Learned estimates of DFT results for real and hypothetical materials.

an ML model of a dielectric-dependent hybrid+SOC run on interface of β-Ga0.75Al1.25O3 with β-Al1.25In0.5Ga0.25O3, pseudomorphic on β-AlGaO3(−201) (remark: this method failed a lab check) finished: electron barrier from the first layer into the second = -0.57 eV
an ML model of a dielectric-dependent hybrid+SOC run on interface of β-Al0.25In0.5Ga1.25O3 with β-Ga0.75Al1.25O3, pseudomorphic on β-AlGaO3(001) (remark: this method failed a lab check) finished: electron barrier from the first layer into the second = 1.49 eV
an ML model of a dielectric-dependent hybrid+SOC run on interface of β-AlGa0.75In0.25O3 with β-Al1.25In0.5Ga0.25O3, pseudomorphic on β-Al1.5In0.25Ga0.25O3(−201) (remark: this method failed a lab check) finished: electron barrier from the first layer into the second = -0.03 eV
an ML model of a dielectric-dependent hybrid+SOC run on interface of LaLu0.25Al0.75O3 with barium titanate, pseudomorphic on SrTiO3(001) (remark: this method failed a lab check) finished: electron barrier from the first layer into the second = -2.87 eV
an ML model of a dielectric-dependent hybrid+SOC run on interface of Sr0.5Ba0.5TiO3 with Sr0.5Ba0.5HfO3, pseudomorphic on LSAT(001) (remark: this method failed a lab check) finished: electron barrier from the first layer into the second = 1.93 eV
an ML model of a dielectric-dependent hybrid+SOC run on interface of β-Al1.5In0.25Ga0.25O3 with β-Ga1.25Al0.75O3, pseudomorphic on β-Al0.5Ga1.5O3(−201) (remark: this method failed a lab check) finished: electron barrier from the first layer into the second = -0.41 eV
an ML model of a dielectric-dependent hybrid+SOC run on interface of SrTi0.5Zr0.5O3 with bismuth indate, pseudomorphic on LaScO3(001) (remark: this method failed a lab check) finished: electron barrier from the first layer into the second = -0.11 eV
an ML model of a dielectric-dependent hybrid+SOC run on K0.5Ag0.5NbO3/Ba0.5Sr0.5Zr0.75Sn0.25O3 on LaInO3(001) (remark: this method failed a lab check) finished: electron barrier from the first layer into the second = 2.63 eV
an ML model of a dielectric-dependent hybrid+SOC run on interface of β-AlGaO3 with β-Al0.5In0.25Ga1.25O3, pseudomorphic on β-Al1.25Ga0.75O3(010) (remark: this method failed a lab check) finished: electron barrier from the first layer into the second = -0.99 eV
an ML model of a dielectric-dependent hybrid+SOC run on interface of Y0.5La0.5InO3 with Pb0.5Ba0.5SnO3, pseudomorphic on K0.5Na0.5NbO3(001) (remark: this method failed a lab check) finished: electron barrier from the first layer into the second = -1.78 eV
an ML model of a dielectric-dependent hybrid+SOC run on interface of strontium zirconate with PbTi0.5Zr0.5O3, pseudomorphic on SrZr0.5Hf0.5O3(001) (remark: this method failed a lab check) finished: electron barrier from the first layer into the second = -1.43 eV
an ML model of a dielectric-dependent hybrid+SOC run on interface of lead titanate with Pb0.5Ba0.5TiO3, pseudomorphic on LaSc0.75In0.25O3(001) (remark: this method failed a lab check) finished: electron barrier from the first layer into the second = -0.04 eV
an ML model of a dielectric-dependent hybrid+SOC run on interface of silver niobate with Sr0.5Ba0.5HfO3, pseudomorphic on NdScO3(001) (remark: this method failed a lab check) finished: electron barrier from the first layer into the second = 2.61 eV
an ML model of a dielectric-dependent hybrid+SOC run on interface of BiY0.75Al0.25O3 with BiSc0.75Al0.25O3, pseudomorphic on LaScO3(001) (remark: this method failed a lab check) finished: electron barrier from the first layer into the second = -0.36 eV
an ML model of a dielectric-dependent hybrid+SOC run on AgSbO3/CaTiO3 on Ba0.5Pb0.5Zr0.5Ti0.5O3(001) (remark: this method failed a lab check) finished: electron barrier from the first layer into the second = 2.11 eV
an ML model of a dielectric-dependent hybrid+SOC run on interface of Sr0.5Ba0.5ZrO3 with Y0.5La0.5LuO3, pseudomorphic on SrHfO3(001) (remark: this method failed a lab check) finished: electron barrier from the first layer into the second = 1.86 eV
an ML model of a dielectric-dependent hybrid+SOC run on interface of β-Al0.25In0.25Ga1.5O3 with β-AlGaO3, pseudomorphic on β-AlIn0.25Ga0.75O3(010) (remark: this method failed a lab check) finished: electron barrier from the first layer into the second = 1.14 eV
an ML model of a dielectric-dependent hybrid+SOC run on interface of lead titanate with yttrium indium oxide, pseudomorphic on BiAl0.25Sc0.75O3(001) (remark: this method failed a lab check) finished: electron barrier from the first layer into the second = 1.55 eV
an ML model of a dielectric-dependent hybrid+SOC run on NaTaO3/SrGeO3 on PrScO3(001) (remark: this method failed a lab check) finished: electron barrier from the first layer into the second = -1.61 eV
an ML model of a dielectric-dependent hybrid+SOC run on Ba0.5Ca0.5HfO3/YInO3 on KTaO3(001) (remark: this method failed a lab check) finished: electron barrier from the first layer into the second = -0.52 eV
an ML model of a dielectric-dependent hybrid+SOC run on interface of sodium tantalate with YIn0.75Al0.25O3, pseudomorphic on BaHf0.25Ti0.75O3(001) (remark: this method failed a lab check) finished: electron barrier from the first layer into the second = 1.27 eV
an ML model of a dielectric-dependent hybrid+SOC run on interface of sodium antimonate with Ca0.5Ba0.5TiO3, pseudomorphic on BiAlO3(001) (remark: this method failed a lab check) finished: electron barrier from the first layer into the second = 0.72 eV
an ML model of a dielectric-dependent hybrid+SOC run on interface of strontium hafnate with BaGe0.25Ti0.75O3, pseudomorphic on BiSc0.25Lu0.75O3(001) (remark: this method failed a lab check) finished: electron barrier from the first layer into the second = -2.54 eV
an ML model of a dielectric-dependent hybrid+SOC run on Ba0.5Sr0.5Hf0.25Sn0.75O3/KTaO3 on KNbO3(001) (remark: this method failed a lab check) finished: electron barrier from the first layer into the second = -1.17 eV
an ML model of a dielectric-dependent hybrid+SOC run on interface of strontium hafnate with Sr0.5Ba0.5ZrO3, pseudomorphic on PbHfO3(001) (remark: this method failed a lab check) finished: electron barrier from the first layer into the second = -0.83 eV
an ML model of a dielectric-dependent hybrid+SOC run on NaTaO3/NaSbO3 on KTaO3(001) (remark: this method failed a lab check) finished: electron barrier from the first layer into the second = -1.68 eV
an ML model of a dielectric-dependent hybrid+SOC run on interface of La0.5Bi0.5Al0.75Sc0.25O3 with K0.5Na0.5Nb0.5Sb0.5O3, pseudomorphic on SrTiO3(001) (remark: this method failed a lab check) finished: electron barrier from the first layer into the second = -0.06 eV
an ML model of a dielectric-dependent hybrid+SOC run on interface of potassium tantalate with strontium zirconate, pseudomorphic on NdScO3(001) (remark: this method failed a lab check) finished: electron barrier from the first layer into the second = 1.83 eV
an ML model of a dielectric-dependent hybrid+SOC run on interface of silver niobate with K0.5Ag0.5Nb0.5Sb0.5O3, pseudomorphic on GdScO3(001) (remark: this method failed a lab check) finished: electron barrier from the first layer into the second = 1.14 eV
an ML model of a dielectric-dependent hybrid+SOC run on interface of SrSn0.75Zr0.25O3 with SrSn0.5Zr0.5O3, pseudomorphic on SrTiO3(001) (remark: this method failed a lab check) finished: electron barrier from the first layer into the second = 1.23 eV
an ML model of a dielectric-dependent hybrid+SOC run on interface of SrTi0.25Zr0.75O3 with lead zirconate, pseudomorphic on La0.5Bi0.5In0.5Y0.5O3(001) (remark: this method failed a lab check) finished: electron barrier from the first layer into the second = -0.17 eV
an ML model of a dielectric-dependent hybrid+SOC run on PbHfO3/CaSnO3 on SrTiO3(001) (remark: this method failed a lab check) finished: electron barrier from the first layer into the second = 0.47 eV